Estimated by a model fitted to DFT

[surrogate r²SCAN+rVV10] film of Cu3Au(111) on B-terminated HfB2(0001) (aluminium diboride structure) (remark: this method has passed no lab check, and failed one on pairs that react): work of separation (WoS) = 3.61 J m-2